According to ML-r2SCAN+rVV10, melt-quenched amorphous Zr0.45B0.2N0.27H0.08 (2.429 g/cc) (remark: a learned potential made the glass) has a tensile modulus of 196 GPa.

At the ML-r2SCAN meta-GGA level, AlRuNiSc(101) (Pmmm) shows a work function φ of 3.84 eV.

According to an ML model of a dielectric-dependent hybrid + SOC, YInO3/BaSnO3 on BaTiO3(001) (remark: this method failed a lab check) has a valence band offset (YInO3 relative to BaSnO3) of 0.75 eV.

According to ML-r2SCAN meta-GGA, Y3O2F5 (Pnma) (remark: without LO-TO splitting) has a maximum zone-center phonon frequency (no LO-TO splitting) of 592 cm^-1.

At the ML-r2SCAN meta-GGA level, RuGa3Mg10 (C2) shows a predicted VBM–CBM gap of 0.00 eV.

At the ML-r2SCAN with HSE06 band edges level, the MoNi4/GaN(10-10) interface (remark: this method failed a lab check) shows an n-type Schottky barrier height of 1.12 eV.

At the ML-r2SCAN meta-GGA level, amorphous Hf37La28In23Ti12 oxide (remark: a learned potential made the glass) shows a DC dielectric constant of 21.0.

According to ML-HSE06 hybrid DFT, ULi6KO6(20-25) (R-3m) (from the bulk band edges) has an IP of 3.79 eV.

According to ML-HSE06 hybrid DFT, an interstitial H atom (H_i) in NpCs4F10 (I4/m) (remark: further charges may be stable) has a (0/1+) defect level above the top of the valence band of 1.64 eV.

At the ML-r2SCAN+rVV10 level, the TiTe5 bilayer (remark: this method failed a lab check) shows an energy per unit area required to separate the layers of 0.291 J/m^2.

At the ML-r2SCAN+rVV10 level, monolayer Bi2Se3 on Y(0001) shows an ideal work of separation (unrelaxed) of 5.33 J/m^2.

According to ML-r2SCAN meta-GGA, KGaS2 (R-3c) has a bulk modulus of 24.3 GPa.

At the ML-HSE06 hybrid DFT level, PdSr2F8 (C2/m) shows a predicted VBM–CBM gap of 4.07 eV.

According to ML-r2SCAN+rVV10, Gd3Hf2Te (Pmn21) has a ΔHf of -0.44 eV/atom.

At the ML-r2SCAN with HSE06 band edges level, Hf on K's site in KTlO2 (R-3m) (in the growth that favours it most) (remark: further charges may be stable) shows a formation energy with the Fermi level at midgap of 0.82 eV.

According to ML-r2SCAN with HSE06 band edges, the Au5Sn/Ga2AsSb(001) interface (remark: this method failed a lab check) has an n-type Schottky barrier height of 0.23 eV.

According to ML-HSE06 hybrid DFT, amorphous Si67Ta33 oxynitride with 17% N (remark: a learned potential made the glass) has a predicted band gap Eg including band-tail states of 3.68 eV.

At the ML-r2SCAN+rVV10 level, I-4 ZnGa2Se4(100) on P42/mnm TiO2(100) (remark: this method failed a lab check) shows a work per unit area to separate the interface into two free surfaces of 0.29 J/m^2.

According to ML-r2SCAN+U, a neutral missing O atom (VO) in LiNbO3-type manganese metastannate (O-rich regime) has an energy of formation of 4.26 eV.

At the ML-r2SCAN meta-GGA level, Th2YSi2 (P4/mbm) shows an unscreened plasma frequency of 2.78 eV.

According to ML-r2SCAN+rVV10 with HSE06 band edges, monolayer ZrS2 on WSi2(110) (remark: this method failed a lab check) has an n-type Schottky barrier height of 0.38 eV.

According to ML-r2SCAN+rVV10, the Pr2O2S(0001) [P-3m1]/Ru2B3(10-10) [P63/mmc] interface, fit 3 (remark: this method failed a lab check) has a work per unit area to separate the interface into two free surfaces of 1.75 J/m^2.

At the ML-r2SCAN meta-GGA level, CuBaSe2 (Pnma) shows a predicted VBM–CBM gap of 0.00 eV.

At the ML-r2SCAN+rVV10 level, the Zr3GeO8(103) [I-42m]/SrSnO3(001) [Pnma] interface (remark: this method failed a lab check) shows a work per unit area to separate the interface into two free surfaces of 2.49 J/m^2.